Surrogate-model predictions

With surrogate r2SCAN+rVV10, we obtain for TaGe2(10-11) (P6_222) deposited on MgV2O6(001) (C2/m) (remark: this method failed a lab check: work of separation) a work of separation of 1.2 J/m².
With surrogate r2SCAN+rVV10, we obtain for Rb2S3(110) (Cmc2_1) deposited on GaSe(0001) (P-6m2) a work of separation of 0.23 J/m².
Calculations on I41md TaAs(103) on Fm-3m VN(100) with surrogate r2SCAN+rVV10 yield a work of separation of 1.36 J/m².
With surrogate r2SCAN+rVV10, we obtain for MoO2(100) (P2_1/c) deposited on Ni(111) (Fm-3m) a work of separation of 2 J/m².
With surrogate r2SCAN+rVV10, we obtain for NbN(10-12) (P-6m2) deposited on BaTiO3(100) (P4mm) (remark: this method failed a lab check: work of separation) a work of separation of 3 J/m².
Calculations on WSi2(001) (I4/mmm) deposited on Ni3Ge(100) (Pm-3m) with surrogate r2SCAN+rVV10 yield a work of separation of 5.67 J/m².
With surrogate r2SCAN+rVV10, we obtain for Os(10-10) (P6_3/mmc) deposited on SnWO4(010) (Pnna) (remark: this method failed a lab check: work of separation) a work of separation of 1.38 J/m².
With surrogate r2SCAN+rVV10, we obtain for Ru(0001) (P6_3/mmc) deposited on KDyS2(10-14) (R-3m) (remark: this method failed a lab check: work of separation) a work of separation of 1.64 J/m².
Calculations on Zr3AlN(001) (Cmcm) deposited on Ti(0001) (P6_3/mmc) with surrogate r2SCAN+rVV10 yield a work of separation of 3.73 J/m².
With surrogate r2SCAN+rVV10, we obtain for Zr5Te4(100) (I4/m) deposited on ZrH2(101) (I4/mmm) a work of separation of 0.73 J/m².
Calculations on CuAu3(110) (Pm-3m) deposited on Cu(110) (Fm-3m) with surrogate r2SCAN+rVV10 yield a work of separation of 3.12 J/m².
With surrogate r2SCAN+rVV10, we obtain for Gd2BiO2(101) (I4/mmm) deposited on MnTiO3(01-12) (R-3) (remark: this method failed a lab check: work of separation) a work of separation of 1.69 J/m².
With surrogate r2SCAN+rVV10, we obtain for PdSb2(111) (Pa-3) deposited on Na3Sb(0001) (P6_3/mmc) (remark: this method failed a lab check: work of separation) a work of separation of 1.04 J/m².
With surrogate r2SCAN+rVV10, we obtain for Ag5SbS4(110) (Cmc2_1) deposited on KNdS2(0001) (R-3m) a work of separation of 0.49 J/m².
With surrogate r2SCAN+rVV10, we obtain for Fm-3m YSb(100) on I4/mcm Mo5Si3(100) a work of separation of 2.37 J/m².
Calculations on Al2O3(100) (C2/m) deposited on HfS2(0001) (P-3m1) with surrogate r2SCAN+rVV10 yield a work of separation of 0.28 J/m².